Neural-network predictions for real and hypothetical materials:

With ML-r2SCAN meta-GGA, we obtain for a-Se₈₃Te₁₇ (remark: a learned potential made the glass) a low-frequency dielectric constant of 12.7. With ML-r2SCAN meta-GGA, we obtain for amorphous Ge43Te23Se26S8 (remark: a learned potential made the glass) a low-frequency dielectric constant of 19.6. With ML-r2SCAN meta-GGA, we obtain for a-ZnO-SiO₂-PbO (30 mol% SiO₂ and 13 mol% PbO, balance ZnO) (remark: a learned potential made the glass) a low-frequency dielectric constant of 10.8. Calculations on a-Al₅₃As₂₈Sb₁₉ with ML-r2SCAN meta-GGA (remark: a learned potential made the glass) yield a low-frequency dielectric constant of 16.0. Calculations on amorphous Mo51La26Ti23 oxide with ML-r2SCAN meta-GGA (remark: a learned potential made the glass) yield a low-frequency dielectric constant of 17.9. Calculations on a-ZnO-GeO₂-In₂O₃ (23.4 mol% GeO₂ and 6.4 mol% In₂O₃, balance ZnO) with ML-r2SCAN meta-GGA (remark: a learned potential made the glass) yield a low-frequency dielectric constant of 12.1. Calculations on amorphous Ta₂O₅-doped TiO₂ (23.5 mol% Ta₂O₅) with ML-r2SCAN meta-GGA (remark: a learned potential made the glass) yield a low-frequency dielectric constant of 25.4. With ML-r2SCAN meta-GGA, we obtain for a-Ta₂O₅-Ga₂O₃-La₂O₃ (20 mol% Ga₂O₃ and 6 mol% La₂O₃, balance Ta₂O₅) (remark: a learned potential made the glass) a low-frequency dielectric constant of 16.6. Calculations on a-Sb₅₃Si₃₅Sn₁₂ with ML-r2SCAN meta-GGA (remark: a learned potential made the glass) yield a low-frequency dielectric constant of 26.9. Calculations on a-SiO₂-B₂O₃-Y₂O₃ (29.5 mol% B₂O₃ and 7.5 mol% Y₂O₃, balance SiO₂) with ML-r2SCAN meta-GGA (remark: a learned potential made the glass) yield a low-frequency dielectric constant of 4.99. Calculations on a-Sn₇₄Sr₁₄S₁₂ with ML-r2SCAN meta-GGA (remark: a learned potential made the glass) yield a low-frequency dielectric constant of 26.1. Calculations on amorphous GeO₂/Ga₂O₃-doped ZnO (14.1 mol% GeO₂ and 8.7 mol% Ga₂O₃) with ML-r2SCAN meta-GGA (remark: a learned potential made the glass) yield a low-frequency dielectric constant of 11.8.